Estimates, from a fitted model

# ML-estimated band gap [electron-volts]; ML-estimated bulk modulus B [gigapascals]; ML-estimated rigidity modulus [GPa]; ML-estimated mean atomic volume [Å³/atom]
Bi₂ZnS₄: 1.37 36.8 19 24.5
KGaTe₂: 1.65 19.9 12 32.2
Cu₀.₁₅Ag₂.₈₅SbS₃: 1.84 28.6 7.1 21.9
Mn₀.₉Pb₀.₁Cl₂: 4.77 26.4 11 24.1
Cd0.1In0.96Te0.04As0.9: 0.50 57 26 28.2
SrAg₂SnSe₄: 1.23 36.7 14 26.5
CsCeSe4: 1.55 26.2 13 32.1
Zr₀.₁₅Ti₀.₈₅BrO: 1.73 31.9 24 19.34
Ga₀.₃Al₀.₇AsO₄: 5.64 37.0 25 13.65
LiAlCr₁.₅Mo₀.₅O₈ (C2/c, No. 15): 2.42 51 32 12.69
CsLaSe₂: 3.20 33.6 19 35.8
Ag₂Ga₂SiSe₆: 2.33 42.7 19 23.9
Tb0.7Eu0.3PO4: 3.70 132 59 12.19
La₂P₄Se₁₈Pb₉: 1.12 37.3 17 27.2
Sc₂Mn₂S₇: 1.59 57 30 20.1
Sr₃As₃BrO₁₀: 4.68 73 34 15.54
CsSb0.7Bi0.3Te2: 0.33 20.8 11 40.3
AlBS₃: 3.61 48.4 28 18.40
K₃Ga₃Si₇Se₂₀: 2.79 25.1 14 26.5
PbSe0.8S0.2: 0.24 52 27 28.2
K2ZnGe3Te8: 1.10 17.3 9 33.6
AlSiS₃: 3.43 41.6 24 19.77
TlH₄PCl₄: 4.54 9.2 4.2 20.5
Zn₀.₂₅Cd₀.₇₅O: 2.53 149 47 12.43
Mg₄Si₃C: 0.98 70 46 17.13
K0.28Rb0.72DySe2: 2.99 38.9 24 29.9
KAg₀.₀₂Cu₀.₉₈Bi₂S₄: 0.81 38.3 20 24.7
Sr₄.₂Ca₀.₈Nb₄O₁₅: 4.03 129 65 13.24
Sm₂S₀.₀₃Se₀.₉₇O₂ (P-3m1, No. 164): 3.48 109 59 18.45
CaSbNO2: 2.77 58 31 15.56
BaSr₂As₂: 1.63 31.2 19 35.5
CsNdIn2Te2Se3: 1.72 22.5 13 33.9